Estimated by a model fitted to DFT

| Compound | Functional | Remark | Work of separation [J/m²] |
|---|---|---|---|
| scandium diboride (10-11)/cubic zirconia (111) | ML-r2SCAN+rVV10 | this method failed a lab check: work of separation | 1.61 |
| P-4m2 Si3Ge(110) [diamond structure (100)] on Fm-3m Li2Te(111) | ML-r2SCAN+rVV10 | - | 0.64 |
| iron platinum (101)/gallium phosphide (100) | ML-r2SCAN+rVV10 | this method failed a lab check: work of separation | 2.44 |
| tin dioxide (100)/SrCaSi (001) | ML-r2SCAN+rVV10 | - | 2.37 |
| P63/mmc Hf(0001) on Pna21 CdP2(100) | ML-r2SCAN+rVV10 | this method failed a lab check: work of separation | 2.19 |
| bismuth selenide (0001)/BaCu2Se2 (101) | ML-r2SCAN+rVV10 | - | 0.38 |
| Hf3Ge (100)/Ba3GeO (010) | ML-r2SCAN+rVV10 | this method failed a lab check: work of separation | 1.5 |
| barium orthoplumbate (112)/strontium oxide (100) | ML-r2SCAN+rVV10 | - | 0.66 |
| Cu3Sn (001)/copper (100) | ML-r2SCAN+rVV10 | - | 2.52 |
| tantalum phosphide (101)/magnesium selenide (100) | ML-r2SCAN+rVV10 | this method failed a lab check: work of separation | 0.81 |
| copper zinc germanium sulfide (110)/ferroelectric orthorhombic hafnium oxide (210) | ML-r2SCAN+rVV10 | - | 0.78 |
| ZrIr3 (111)/pentatungsten trisilicide (101) | ML-r2SCAN+rVV10 | - | 5.11 |
| SrPd2 (111)/strontium chloride (111) | ML-r2SCAN+rVV10 | this method failed a lab check: work of separation | 0.51 |
| tantalum (110)/palladium sulfide (101) | ML-r2SCAN+rVV10 | this method failed a lab check: work of separation | 3.97 |
| MgPd (110)/indium arsenide (100) | ML-r2SCAN+rVV10 | this method failed a lab check: work of separation | 1.84 |
| tantalum monoboride (111)/Ti3Se4 (11-20) | ML-r2SCAN+rVV10 | - | 1.68 |
| titanium disilicide (010) (Fddd)/CaAgP (10-10) | ML-r2SCAN+rVV10 | this method failed a lab check: work of separation | 2.03 |
| lithium selenide (111)/zinc metagermanate (0001) | ML-r2SCAN+rVV10 | - | 1.09 |
| antimony (0001) bonded to yttrium monosilicide (010) | ML-r2SCAN+rVV10 | this method has passed no lab check, and failed one on pairs that react | 1.21 |
| tungsten diselenide (0001)/thallium iodide (001) | ML-r2SCAN+rVV10 | - | 0.29 |
| TiRu (100)/calcium (100) | ML-r2SCAN+rVV10 | - | 2.46 |
| P63/mmc Nb2AlC(0001) on F-43m NiMnSb(111) | ML-r2SCAN+rVV10 | - | 3.72 |
| P4/nmm ZrS(001) on C2/m As2Te3(001) | ML-r2SCAN+rVV10 | this method failed a lab check: work of separation | 0.6 |
| Cu3Al (021)/Nb4N5 (100) | ML-r2SCAN+rVV10 | - | 2.13 |
| Pm-3m LuMg(111) on R3c LiTaO3(11-20) | ML-r2SCAN+rVV10 | this method failed a lab check: work of separation | 1.96 |
| niobium diantimonide (10-1)/lanthanum bismuthide (100) | ML-r2SCAN+rVV10 | - | 0.8 |
| yttrium phosphide (100)/β-W (110) | ML-r2SCAN+rVV10 | - | 2.7 |
| gadolinium scandate (100)/sodium oxide (110) | ML-r2SCAN+rVV10 | - | 1.48 |
| CaAg (001)/zinc telluride (100) | ML-r2SCAN+rVV10 | this method failed a lab check: work of separation | 1.33 |
| iron platinum (001)/ZrIr3 (100) | ML-r2SCAN+rVV10 | - | 6.83 |
| PdCoO2 (0001)/lithium chloride (100) | ML-r2SCAN+rVV10 | this method failed a lab check: work of separation | 1.21 |
| Sr3P4 (010)/SiGe (110) | ML-r2SCAN+rVV10 | - | 1.23 |